Rough figures, taken from calculations and perturbed at random

approximate HSE06 predicts that Mg on Hf's site next to N on O's site in o-HfO2 in Pca21 (remark: the host may rearrange around Mg_Hf–N_O(+5); Mg_Hf–N_O(+5) may not be converged; the host may rearrange around Mg_Hf(0); the host may rearrange around N_O(+5); N_O(+5) may not be converged) has a charge-conserving binding energy for Mg_Hf(0) + N_O(+5) → Mg_Hf–N_O(+5) of 2.72 eV.
approximate HSE06 predicts that the nearest-neighbour configuration of a vacancy left by a missing C atom and B occupying one Si site in 4H-SiC in P63mc has a binding energy (positive if they attract) (B_Si(-1) + v_C(0) → B_Si–v_C(-1)) of 1.11 eV.